TiAsPSe6 in R3, #146 | ML-r2SCAN | absolute value of the hydrostatic piezoelectric charge coefficient 3.6 pC/N
CdN2 in Pna21 | ML-r2SCAN | absolute value of the hydrostatic piezoelectric charge coefficient 1.5 pC/N
ZnSn2BP3 in I-42d, #122 | ML-r2SCAN | absolute value of the hydrostatic piezoelectric charge coefficient 0.2 pC/N
ordered Sn0.75Ge0.25Te in Pm, #6 | ML-r2SCAN+rVV10 and r2SCAN | absolute value of the hydrostatic piezoelectric charge coefficient 14.2 pC/N
SrCaMgP2 in Cmc2_1, #36 | ML-r2SCAN+rVV10 and r2SCAN | absolute value of the hydrostatic piezoelectric charge coefficient 6.4 pC/N
ZnPtO3 in Pmn21 | ML-r2SCAN | absolute value of the hydrostatic piezoelectric charge coefficient 2.3 pC/N
CuZn14InS16 in I-42m | ML-r2SCAN | absolute value of the hydrostatic piezoelectric charge coefficient 0.0 pC/N
CoGeO2 in P1, #1 | ML-r2SCAN+U and HSE06 | absolute value of the hydrostatic piezoelectric charge coefficient 18.2 pC/N
ordered Sn0.25Ge0.25Si0.5 in I-42d, #122 | ML-r2SCAN | absolute value of the hydrostatic piezoelectric charge coefficient 0.0 pC/N
FeNiBiSbO6 in C2, #5 | ML-r2SCAN+U and HSE06 | absolute value of the hydrostatic piezoelectric charge coefficient 10.0 pC/N
ordered Sn0.25Ge0.5Si0.25 in I-42d, #122 | ML-r2SCAN | absolute value of the hydrostatic piezoelectric charge coefficient 0.0 pC/N
GaAsS4 in Pna2_1, #33 | ML-r2SCAN+rVV10 and r2SCAN | absolute value of the hydrostatic piezoelectric charge coefficient 1.0 pC/N